Compound, Symmetry, Functional, Remark, Result
CrRe₄N₃ (chromium rhenium nitride), P6̄m2, ML-r2SCAN meta-GGA, -, heat of formation -0.17 eV per atom
amorphous CaHfO3 on SiGe, -, ML-r2SCAN with hybrid band edges, a learned potential made the glass; this method failed a lab check, electron barrier height 2.11 eV